Formula; Space group; Case; Method; Remark; Result
interface of β-(AlxGa1−x)2O3 (x = 0.125) with β-Al1.25In0.25Ga0.5O3 on a (010) β-Al0.5Ga1.5O3 substrate; -; -; an ML model of a dielectric-dependent hybrid with spin–orbit coupling; this method failed a lab check; electron barrier from the first layer into the second 0.5 eV
Bi2GaAu3; Imm2, No. 44; -; ML-DFT-r2SCAN; -; plasma frequency 6.0 eV
TaFeO4; P-1, No. 2; -; ML-DFT-r2SCAN; -; static dielectric constant 25
KMgP; P63/mmc; (21-30) surface, from the bulk band edges; ML-DFT-r2SCAN; -; ionization potential 3.4 eV
amorphous Hf82In14Mg4 oxide; -; -; ML-r²SCAN+rVV10; a learned potential made the glass; Young's modulus 144 GPa
interface of In0.1875Ga0.8125As0.6875P0.3125 with Si0.71875Ge0.1875Sn0.09375 on a (110) Ge substrate; -; -; ML-HSE06 with spin–orbit coupling; this method failed a lab check; electron barrier from the first layer into the second -0.2 eV
Ba2AlO3F; P4/nmm; -; ML-DFT-r2SCAN; -; formation energy -3.3 eV per atom
(111) Yb2ZnO4 surface; Fd-3m, No. 227; from the bulk band edges; ML-DFT-HSE06; -; ionization potential 5.4 eV